Estimates, from a fitted model

ML-estimated bulk modulus [GPa]:
intermetallic ScIn₅Rh | 80
holmium cadmium germanide Ho₂CdGe₂ | 80
ytterbium boride YbB | 90
Im-3 Ba(CoSb3)4 | 90
Mn2SiH2O5 | 80
lanthanum manganese gallium oxide LaMn₀.₂₅Ga₀.₇₅O₃ | 170
Sr2In4Au3 | 62
SrMn₂Al₂S₂O₈ | 80
iron chromium oxide Fe₀.₀₃Cr₁.₉₇O₃ | 230
Cs₂ZnTeS | 18
H2O5TeZn | 78
barium titanium vanadium oxide BaTi₀.₈V₀.₂O₃ | 130
Ba₂Sb₂O₇ | 130
intermetallic Ir₀.₉₁Pt₀.₀₉ | 340
AgSn2P3 | 64
Ge(Mo₃S₄)₂ | 80